All values below are estimates from a machine-learned model of what the named method would give, not calculations or measurements. Some random noise has been added.

The ML-HSE06 hybrid DFT binding energy (cost of moving the two defects far apart, all species neutral) for Si substituting for Se as a nearest neighbour of an extra Cl atom on the monolayer in MoSe<sub>2</sub> monolayer is 2.6 eV.
We report the ML-r2SCAN meta-GGA segregation energy per atom (most stable interface position minus a position inside the semiconductor) for substitutional Ge on the Si site at the Si (110) face beneath a layer of HfN (rock salt) (remark: an idealized interface) as 0.0 eV.
For reference, the ML-r2SCAN meta-GGA interface segregation energy for the Nb interstitial located at the SiGe (001)/La<sub>0.9</sub>Ga<sub>0.1</sub>O<sub>1.5</sub> boundary (remark: an idealized interface; a learned potential made the glass) is -2.4 eV.
System: the V_Ge–Pd_Ge complex in zinc blende Si0.5Ge0.5 (alloy in an ordered configuration); functional: ML-HSE06 hybrid DFT; binding energy of the complex (positive means attraction) for neutral pair from neutral constituents: about 1.9 eV.
In ML-r2SCAN meta-GGA, the interfacial dopant segregation energy associated with the H interstitial at the plane of contact between Er<sub>5</sub>Si<sub>3</sub> (Mn5Si3 type) and Si (111) (remark: an idealized interface) is -2.4 eV.
For reference, the ML-HSE06 hybrid DFT complex binding energy (> 0 is attractive) for neutral pair from neutral constituents for a pair made of an interstitial Zr atom and a La-for-Si substitution in zinc-blende Si0.5Ge0.5 (ordered alloy phase) is 2.2 eV.
Property: Eb (neutral defects, positive if bound); system: the Vac_Ge–S_i pair in zinc-blende Si0.5Ge0.5 (F-43m, cubic, modeled as an ordered alloy); ML-HSE06 hybrid DFT value: 3.2 eV.
For the complex binding energy (neutral defects, positive = bound) of Ag$_{\mathrm{Si}}$-W$_{\mathrm{i}}$ in diamond cubic silicon (Fd$\bar{3}$m), ML-HSE06 hybrid DFT yields 1.8 eV.
In the ML-HSE06 hybrid DFT description of the Hf-Br pair (Hf(i)–Br(C)) in 3C-CSi (F-43m, #216), the binding energy (positive if they attract) (between neutral defects) is about -0.3 eV.
Note on LiF (001) (rock salt type) covered first with an amount of H equivalent to 0.38 ML and then with Sn (100) (remark: not checked against measurements): work of separation (relaxed separated slabs minus the joined interface, per unit area, with the impurity on its preferred side) with ML-r2SCAN meta-GGA is 0.0 J/m².
Entry for one Zn atom in an interstitial position held at a cluster of three Te substituted next to a vacancy in Si: ML-HSE06 hybrid DFT neutral-interstitial binding energy = 2.4 eV.
The ML-r2SCAN meta-GGA value of the minimum segregation energy (interface minus semiconductor interior, at the most favourable site) for the C-on-Si substitution at the Zr<sub>5</sub>Ge<sub>3</sub> (Mn5Si3 type)/SiGe (001) interface (remark: an idealized interface) is about -2.0 eV.
Within the ML-HSE06 hybrid DFT approximation, the cumulative binding energy for a dopant-vacancy complex of composition Te2CV in α-Ge (remark: all defects neutral) takes the value about 5.0 eV.
When one Cr atom in an interstitial position trapped by the dopant-decorated vacancy B4V in α-germanium is treated with ML-HSE06 hybrid DFT, the incremental binding energy (separate cluster and interstitial minus the combined complex, all neutral) is about 3.5 eV.
Method: ML-r2SCAN meta-GGA; property: relaxed work of separation; structure: an overlayer of Cd (0001) on B-terminated Ta<sub>2</sub>B (001) (CuAl2 type) with 0.85 ML of Cl at the buried interface (remark: not checked against measurements); value: 0.3 J/m².
